Machine-learning estimates, not calculations

When an iron substitutional on hafnium paired with a nitrogen substitutional on oxygen in monoclinic HfO$_2$ (space group No. 14) is calculated with surrogate HSE06 hybrid DFT (remark: shallow levels aren't counted), the (-/2-) CTL above the VBM is 2.31 eV. When an iron substitutional on aluminum paired with a lithium substitutional on aluminum in α-Al$_2$O$_3$ is calculated with surrogate HSE06 hybrid DFT (remark: shallow levels aren't counted), the (3+/2+) CTL above the VBM is 0.08 eV.